These calculated values have been blurred a little, so none is exact.

For P substituting for Ge at the interface between GaAs and the Ge(001) substrate (1.55×10¹⁴ per cm²), the approximate r²SCAN energy at the substitutional site in the seventh Ge atomic layer relative to the main interface site is about 0.1 eV.
Next is substitutional Sb on the As site at the Al0.25Ga0.75As/GaAs(001) interface (1.56×10¹⁴ per cm²), where approximate HSE puts the change in the band offsets of Al0.25Ga0.75As relative to GaAs at about 0.02 eV.
Within the approximate r²SCAN+rVV10 with HSE06 band edges approximation, the electron Schottky barrier for the tetragonal Nb3Si2(110)/tetragonal InGaAs2(112) [zincblende (110)] interface (remark: this method failed a lab check: a barrier's change between two metals on one substrate) takes the value about -0.2 eV.
If you need the Em (3D, upper bound) for vacancy-mediated Sr diffusion on the Zr sublattice in monoclinic ZrO2 (q=-6) (remark: The guest and the vacancy have formal charges of one sign, so they may repel, and be kept together only by the definition), approximate r²SCAN gives 4.2 eV.
In approximate r²SCAN+rVV10 with HSE06 band edges, the barrier height for electrons going from CsH to SiC2N4 associated with Pn-3m SiC2N4(110) on Fm-3m CsH(100) is about -0.50 eV.
For reference, the approximate r²SCAN+rVV10 with HSE06 band edges electron Schottky barrier for the cubic LaCd(111)/monoclinic Nb2O5(100) interface (remark: this method failed a lab check: a barrier's change between two metals on one substrate) is about 0.21 eV.
For C on O's site next to interstitial F in monoclinic ZrO2 (P21/c) (remark: C_O–F_i(+3) can rearrange into a lower defect; C_O–F_i can rearrange into a lower defect; the host may rearrange around C_O(+4); F_i can rearrange into a lower defect), the approximate r²SCAN Eb for C(O)⁺⁴ + F(i)⁻¹ → (C(O)–F(i))⁺³ (energy cost of separating the pair) is 2.29 eV.
With approximate HSE, the highest transition state energy for dopant hopping for vacancy-mediated In diffusion on the Zr sublattice in monoclinic ZrO2 (q=-5) (remark: The guest and the vacancy have formal charges of one sign, so they may repel, and be kept together only by the definition) is 2.30 eV.
We report the approximate PBE0 Eb for Hf(Al)⁺¹ + Mg(Al)⁰ → (Hf(Al)–Mg(Al))⁺¹ (energy cost of separating the pair) for Hf on Al's site next to Mg on Al's site in wurtzite AlN (P63mc) as about -0.07 eV.
The metastable trap level Et − Ev (0/-1) that approximate HSE assigns to Al incorporated on the Si sublattice paired with an interstitial H atom in α-quartz SiO2 is about 7.05 eV.
Approximate HSE puts the ΔEm ([0 1 0] direction) for Ag migration by the interstitial mechanism in Al2O3 (C2/m, θ-phase, charge +1) (remark: The lowest form's or the saddle's largest moves, in the smaller cell and then in HSE06, add up to over 0.8 Å, so HSE06's value is less sure) at 0.03 eV.
The approximate r²SCAN prediction for the lowest energy found relative to the nearest-neighbour configuration for defects 3.88 Å apart in charge state -1 of C incorporated on the O sublattice paired with Nb incorporated on the Zr sublattice in monoclinic ZrO2 is about 0.88 eV.
